A fitted model's guesses for materials that may not exist (not simulated directly):

ML-r2SCAN run on Ti2IrAl3 (R-3m), (11-20) surface finished: workfunction = 4.2 eV
ML-r2SCAN run on Sc7Ta3C2 (Cmmm), (110) surface finished: workfunction = 3.3 eV
ML-r2SCAN run on ThAuSn2 (P4/mmm), (111) surface finished: workfunction = 3.8 eV
ML-r2SCAN run on Al12Ga3NiGe12 (Immm), (110) surface finished: workfunction = 4.5 eV